a film of cubic SmRh(100) on rhombohedral Al₄C₃(0001) was studied in ML-r2SCAN+rVV10 (remark: this method failed a lab check), where its work of separation equals 2.3 J/m².

Within ML-RPBE, the (110) surface of Ba4Co6GeP8 [I-42d] is found to have an adsorption energy of OH by RPBE of -1.0 eV.

Within ML-r2SCAN+rVV10 with HSE06 band edges, tetragonal InGaSb₂(100) [zincblende (110)] deposited on cubic Cs₂GeF₆(110) is found to have a valence offset (film less substrate) of 6.3 eV.

Within ML-DD-RSH-CAM, Ho on Li's site in K2LiAlH6 [R-3m] (remark: further charges may be stable; 4f levels left out) is found to have a transition level above valence band (+1/0) of 3.9 eV.

Y₆MgIn₂Pt₃Au [P3̄1m] was studied in ML-r²SCAN, where its bulk modulus equals 82 GPa.

Within ML-r2SCAN+rVV10 with HSE06 band edges, monolayer ZrSe3 on Pb(100) (remark: this method failed a lab check) is found to have an electron barrier of 0.4 eV.

the VPd₂/3C-SiC(110) metal-semiconductor junction was studied in ML-r²SCAN, where its interface energy equals 1.6 J/m².

Within ML-r2SCAN+U, barium manganese fluoride (Ba₂MnF₆) [P3̄m1] is found to have an electron effective mass of 0.6 m_e.